Neither calculated nor measured, every value below is a machine-learned model's estimate of what the named method would find. Some random noise has been added.

For a film of CoAl(110) on Mo-ended A15-type Mo3Si(001) with 7.0 Cl atoms per square nanometre at the interface (remark: not checked against measurements), the relaxed separation energy per unit area at the ML-estimated r2SCAN level of theory is 0.5 J/m2.
Evaluating the work of adhesion (energy per area to part the interface into relaxed surfaces, leaving the impurity where the energy is lower) for the interface between Ir(111) and rock salt-type VN(001) containing 8.7e14 atoms/cm² of Cl (remark: not checked against measurements) with ML-estimated r2SCAN gives about 0.76 J/m2.
In this work, the bulk-to-interface transfer energy (dopant energy at the best interface site minus that in the semiconductor) for amorphous Al2Ti2O7 on Si(001) with W at an interstitial site at the interface (remark: an idealized interface; a learned potential made the glass) at the ML-estimated r2SCAN level is about 0.18 eV.
With the ML-estimated HSE06 functional, the binding energy (neutral pair relative to its separate neutral parts, positive if bound) for a complex of an extra Al atom between lattice sites and Au occupying one Si site at nearest-neighbour separation in SiGe, ordered as zinc blende (the real alloy is random) works out to about 2.42 eV.
If ML-estimated HSE06 is used for Nb at an interstitial site and a single Sc interstitial side by side in SiGe, ordered as zinc blende (the real alloy is random), the resulting complex binding energy (sum of the two neutral formation energies minus that of the neutral pair) is about 1.56 eV.
Applied to Pt(001) on Re-ended ReB2(0001) (rhenium diboride structure) with Ti impurities at 6.9e14 cm⁻² trapped beneath the film (remark: this method has passed no lab check, and failed one on pairs that react), ML-estimated r2SCAN+rVV10 gives the work of separation as about 5.1 J/m2.
The ML-estimated HSE06 value of the defect-defect binding energy for tetragonal SrTiO3 with a single Ta interstitial sitting right next to a single Sb atom replacing O (remark: all defects neutral) is 3.7 eV.
[ML-estimated r2SCAN] The interfacial segregation energy for the Ta interstitial where ZrGe2 meets Ge(111) (remark: an idealized interface) is about -2.8 eV.
ML-estimated HSE06 complex binding energy (sum of the two neutral formation energies minus that of the neutral pair) for a substitutional Zr atom paired with the Zr_i defect at nearest-neighbour distance in Si (Fd-3m): 1.7 eV.
In the ML-estimated HSE06 description of a complex of one vacancy and two Sn on adjoining lattice sites in silicon with the Ru_i defect attached (remark: all defects neutral), the interstitial-to-cluster binding energy is 2.5 eV.
In the ML-estimated r2SCAN description of interstitial Au located at the Si(110)/NbGe2 boundary (remark: an idealized interface), the minimum segregation energy (interface minus semiconductor interior, at the most favourable site) is about -2.6 eV.
For the segregation energy of Te occupying one Ge site at the interface of Ge(001) with an overlayer of GdSi (FeB type) (remark: an idealized interface), ML-estimated r2SCAN yields -4.3 eV.
In this work, the relaxed interfacial work of separation for the Rh(111)/α-silicon nitride-type Si3N4(0001) stack with a sheet density of 7.7e14 H atoms per cm² between the layers (remark: this method failed its lab check) at the ML-estimated r2SCAN+rVV10 level is 1.6 J/m².
Entry for substitutional B where amorphous Al0.6Hf0.4O1.7 meets SiGe(001) (remark: an idealized interface; a learned potential made the glass): ML-estimated r2SCAN energy of segregation (dopant at the optimal interface site minus dopant in the semiconductor) = -0.2 eV.
Question: For C on a host lattice site at the Ge(110) face beneath a layer of HfSi2 (remark: an idealized interface), what is the best-site segregation energy in ML-estimated r2SCAN? Answer: about -1.5 eV.
When As at a site normally held by Si at the plane of contact between Ga and Si(110) (remark: an idealized interface) is treated with ML-estimated r2SCAN, the segregation energy (negative when the best interface site is more stable than a site inside the semiconductor) is about -1.05 eV.
